Learned estimates of DFT results for materials that may not exist:

ML-r2SCAN+rVV10 gives monolayer MoTe2 on graphite an unrelaxed work of adhesion of 0.3 J/m^2. ML-r2SCAN+rVV10 predicts that monolayer GaS on NiSi2(110) has an unrelaxed work of adhesion of 0.3 J/m^2. ML-r2SCAN+rVV10 predicts that RhTe2/ML SnS has an unrelaxed work of adhesion of 0.4 J/m^2. ML-r2SCAN+rVV10 gives Pb(111)/ML ZrNCl an unrelaxed work of adhesion of 0.3 J/m^2. ML-r2SCAN+rVV10 gives TaN(100)/ML phosphorene an unrelaxed work of adhesion of 3.0 J/m^2. ML-r2SCAN+rVV10 gives monolayer BiOCl on Al(100) an unrelaxed work of adhesion of 0.2 J/m^2. ML-r2SCAN+rVV10 gives monolayer phosphorene on Ti(10-11) an unrelaxed work of adhesion of 6.2 J/m^2. ML-r2SCAN+rVV10 gives Pd(100)/ML ZrS3 an unrelaxed work of adhesion of 2.3 J/m^2. ML-r2SCAN+rVV10 predicts that monolayer GeS on Ni(111) has an unrelaxed work of adhesion of 2.1 J/m^2. ML-r2SCAN+rVV10 gives RuAl(110)/ML PtSe2 an unrelaxed work of adhesion of 1.8 J/m^2. ML-r2SCAN+rVV10 gives monolayer MoTe2 on Zn(10-10) an unrelaxed work of adhesion of 0.4 J/m^2. ML-r2SCAN+rVV10 gives Y(0001)/ML Bi2Te3 an unrelaxed work of adhesion of 3.5 J/m^2.